Estimates, from a fitted model

Columns: ML-estimated a lattice parameter [Å]; ML-estimated enthalpy of formation [eV/atom]
rhombohedral CdK4Sb2Cl12 (R-3m): 9.61 -1.56
cubic Gd0.01Sm0.99BRh3 (Pm-3m): 4.193 -0.74
cubic RuCa3Cl3 (I4_132): 11.19 -1.73
hexagonal Y2Mg2Rh2O3Br8 (P6_3/m): 7.25 -1.93
hexagonal La3FeAlSe7 (P6_3): 10.72 -1.74
tetragonal LaGa2BRu2 (P4/mmm): 4.292 -0.62
tetragonal RbTmSe2 (P-42_1m): 4.221 -1.95
hexagonal W3Cs2Ca5O15 (P6_3mc): 7.15 -2.82
R-3 Na3W2O6: 6.91 -2.16
tetragonal As4Se9Br8 (I4mm): 8.99 -0.24
tetragonal NbSrPO2 (I4/mcm): 4.878 -2.47
Fd-3m CuFe0.19Ti1.81S4: 10.68 -1.19
tetragonal FeGe2Hf2Os5 (P4/mbm): 7.91 -0.40
cubic AgSrF3 (Pm-3m): 4.458 -2.88
cubic Pt0.85Pd0.15Ga (P2_13): 6.123 -0.63
P63mc CeSiAu: 4.376 -0.82
rhombohedral Rh8Sr9O24 (R-3c): 5.657 -1.96
cubic Ir2Au (Fd-3m): 4.774 0.23
rhombohedral TlBi0.6Sb0.4Te2 (R-3m): 4.541 -0.25
hexagonal Pt3Cd (P6_3/mmc): 4.082 -0.21
cubic TaMgVHfSc (Im-3m): 5.389 -0.02
P6/mmm DyFe4Cr2Al6: 6.94 -0.29
cubic Rh3NdSi (Pm-3m): 4.310 -0.86
hexagonal RhLaGe (P6/mmm): 4.994 -0.95
P-31m P10Au7F: 6.43 -0.20
cubic SnCoFeV (Fm-3m): 6.216 -0.12
cubic Re3Na4BaCa8O24 (Pm-3m): 7.63 -2.55
I4/mcm Mn2Si: 6.272 -0.32
tetragonal MnLaSrS4 (I4/mmm): 7.93 -1.95
tetragonal Ni2YGe2 (I4/mmm): 4.024 -0.69
rhombohedral Fe5Sr2Ba7O20 (R-3m): 5.333 -2.43
I4/mmm LaIn2Rh2: 4.559 -0.65